Within ML-r2SCAN+rVV10 with HSE06 band edges, RuAl(110) deposited on YVO4(110) is found to have an electron barrier of 0.4 eV.
Within ML-r2SCAN+rVV10 with HSE06 band edges, CuZn(110) deposited on Sc2Si2O7(110) is found to have an electron barrier of 1.9 eV.
Au(001) on LaOBr(001) (matlockite structure) was studied in ML-r2SCAN+rVV10 with HSE06 band edges, where its electron barrier equals 1.9 eV.
Within ML-r2SCAN+rVV10 with HSE06 band edges, Co(0001) deposited on BaO-terminated BaTiO3(001) is found to have an electron barrier of 1.4 eV.
Co(0001) deposited on diamond-type C(110) was studied in ML-r2SCAN+rVV10 with HSE06 band edges, where its electron barrier equals 4.1 eV.
Cd(0001) deposited on LaInO3(001) was studied in ML-r2SCAN+rVV10 with HSE06 band edges, where its electron barrier equals 1.5 eV.
Within ML-r2SCAN+rVV10 with HSE06 band edges, Cr(110) deposited on BeO(11−20) is found to have an electron barrier of 4.8 eV.
Nb(110) deposited on SrMoO4(001) was studied in ML-r2SCAN+rVV10 with HSE06 band edges, where its electron barrier equals 0.7 eV.
Cd(0001) deposited on YF3(010) was studied in ML-r2SCAN+rVV10 with HSE06 band edges, where its electron barrier equals 3.4 eV.
Ti(0001) deposited on La2SiO5(−101) was studied in ML-r2SCAN+rVV10 with HSE06 band edges, where its electron barrier equals 1.7 eV.
Within ML-r2SCAN+rVV10 with HSE06 band edges, TiN(001) deposited on Nb2O5(100) is found to have an electron barrier of 0.4 eV.
Within ML-r2SCAN+rVV10 with HSE06 band edges, Ru(0001) deposited on YVO4(100) is found to have an electron barrier of 0.5 eV.
Within ML-r2SCAN+rVV10 with HSE06 band edges, CuPd(110) deposited on diamond-type C(110) is found to have an electron barrier of 4.1 eV.
Within ML-r2SCAN+rVV10 with HSE06 band edges, Co(0001) deposited on B2O3(01−11) is found to have an electron barrier of 3.4 eV.
Within ML-r2SCAN+rVV10 with HSE06 band edges, Tl(0001) deposited on BaSO4(100) is found to have an electron barrier of 2.8 eV.
Cr(110) deposited on Sr-terminated SrHfO3(101) was studied in ML-r2SCAN+rVV10 with HSE06 band edges, where its electron barrier equals 1.9 eV.
W(110) deposited on BaO(110) was studied in ML-r2SCAN+rVV10 with HSE06 band edges, where its electron barrier equals 0.0 eV.
Ga(010) on Sr-ended SrHfO3(010) (orthorhombic perovskite structure) was studied in ML-r2SCAN+rVV10 with HSE06 band edges, where its electron barrier equals 2.0 eV.
Within ML-r2SCAN+rVV10 with HSE06 band edges, Bi(0001) deposited on Si-terminated La2SiO5(010) is found to have an electron barrier of 2.6 eV.
Rh(111) deposited on TeO2(100) was studied in ML-r2SCAN+rVV10 with HSE06 band edges, where its electron barrier equals 2.1 eV.
Mo(110) deposited on La2O3(0001) was studied in ML-r2SCAN+rVV10 with HSE06 band edges, where its electron barrier equals 1.3 eV.
Os(0001) on V2O5(001) (shcherbinaite structure) was studied in ML-r2SCAN+rVV10 with HSE06 band edges, where its electron barrier equals 0.5 eV.
CuAu(101) deposited on quartz-type SiO2(0001) was studied in ML-r2SCAN+rVV10 with HSE06 band edges, where its electron barrier equals 2.7 eV.
Within ML-r2SCAN+rVV10 with HSE06 band edges, Tl(0001) on ZnGa2O4(001) (spinel structure) is found to have an electron barrier of 0.7 eV.
Within ML-r2SCAN+rVV10 with HSE06 band edges, Os(0001) deposited on Ta2O5(111) is found to have an electron barrier of 1.4 eV.
Ag(001) deposited on NaTaO3(120) was studied in ML-r2SCAN+rVV10 with HSE06 band edges, where its electron barrier equals 0.0 eV.
Within ML-r2SCAN+rVV10 with HSE06 band edges, Pt3Sn(111) deposited on CaO(001) is found to have an electron barrier of 3.0 eV.
Sb(0001) on ZnO(11−20) (wurtzite structure) was studied in ML-r2SCAN+rVV10 with HSE06 band edges, where its electron barrier equals 0.5 eV.
Pd(111) deposited on KCl(001) was studied in ML-r2SCAN+rVV10 with HSE06 band edges, where its electron barrier equals 3.1 eV.
Ni(001) deposited on CaTiO3(100) was studied in ML-r2SCAN+rVV10 with HSE06 band edges, where its electron barrier equals 0.2 eV.
Within ML-r2SCAN+rVV10 with HSE06 band edges, Bi(0001) on Li3PO4(010) (lithiophosphate structure) is found to have an electron barrier of 4.8 eV.
Hf(0001) deposited on Ta2O5(111) was studied in ML-r2SCAN+rVV10 with HSE06 band edges, where its electron barrier equals 0.6 eV.